Machine-learning estimates for known or invented materials

With ML-hybrid DFT (HSE06), we obtain for NiIn$_3$O$_6$ (11-22) in P-31m, trigonal (from the bulk band edges) an ionisation energy of 6.97 eV.
With ML-r²SCAN+rVV10, we obtain for C$_{12}$H$_{10}$Eu$_2$O$_{16}$ (1 -1 0) in P-1, triclinic (from the bulk band edges) an ionisation energy of 6.86 eV.
With ML-r²SCAN+rVV10, we obtain for C$_{14}$H$_{10}$Li$_2$O$_6$ (0 0 1) in P2$_1$/c, monoclinic (from the bulk band edges) an ionisation energy of 5.55 eV.
With ML-DFT (r2SCAN), we obtain for the (0 1 0) face of FeRhO$_2$(SO$_4$) in C222, orthorhombic (from the bulk band edges) an ionisation energy of 7.05 eV.
Calculations on RbSb$_2$(C$_2$O$_4$)F$_5$ (0 1 0) in P2$_1$2$_1$2$_1$, orthorhombic (from the bulk band edges) with ML-DFT (r2SCAN) yield an ionisation energy of 7.00 eV.
With ML-r²SCAN+rVV10, we obtain for the (103) surface of Cd4TeSe3 in I-42m (from the bulk band edges) an ionisation energy of 5.86 eV.
With ML-DFT (r2SCAN), we obtain for MgBe$_5$N$_4$ (02-21) in R3m, rhombohedral (from the bulk band edges) an ionisation energy of 4.32 eV.
Calculations on LaScO$_3$ (10-12) in P6$_3$/mmc, hexagonal (from the bulk band edges) with ML-hybrid DFT (HSE06) yield an ionisation energy of 6.57 eV.